Approximate values from a learned model

- BeSe (P63mc), neutral Se vacancy: ML-r²SCAN+rVV10 vacancy-induced change in total magnetic moment -0.002 μB
- cubic TiSn2 (Fm-3m), neutral Sn vacancy (VSn): ML-r2SCAN vacancy-induced change in total magnetic moment 0.005 μB
- tetragonal Ag2CuSbTe4 (I-42m), neutral Ag vacancy (VAg): ML-r²SCAN+rVV10 vacancy-induced change in total magnetic moment 0.002 μB
- tetragonal LaIn2Bi2 (P4/nmm), neutral Bi vacancy (VBi): ML-r2SCAN vacancy-induced change in total magnetic moment 0.002 μB
- hexagonal Zr4InGeN2 (P-6m2), neutral N vacancy (VN): ML-r2SCAN vacancy-induced change in total magnetic moment 0.001 μB
- Sc5Rh2Ga4 (Pbam), neutral Sc vacancy: ML-r2SCAN vacancy-induced change in total magnetic moment 0.000 μB
- Hf4Zr3N8 (C2/m), neutral N vacancy: ML-r2SCAN vacancy-induced change in total magnetic moment -0.001 μB
- trigonal Th8Ga2As2Se7 (P-3m1), neutral Se vacancy (VSe): ML-r²SCAN+rVV10 vacancy-induced change in total magnetic moment 0.001 μB
- cubic GaTi4N3 (Im-3m), neutral N vacancy (VN): ML-r2SCAN vacancy-induced change in total magnetic moment 0.001 μB
- InGa2Te3 (C2/m), neutral Te vacancy: ML-r²SCAN+rVV10 vacancy-induced change in total magnetic moment -0.001 μB
- Cu3V2O8 (P-1), neutral O vacancy: ML-r2SCAN vacancy-induced change in total magnetic moment 1.831 μB
- scheelite-type zirconium germanate, neutral O vacancy (VO): ML-r2SCAN vacancy-induced change in total magnetic moment 0.001 μB